Estimated by a model fitted to DFT

When a copper–niobium defect pair (CuHf–NbHf) in monoclinic HfO2 is calculated with estimated hybrid DFT (HSE06), the binding energy (isolated defects minus complex) for Fermi level in the middle of the gap is 0.77 eV.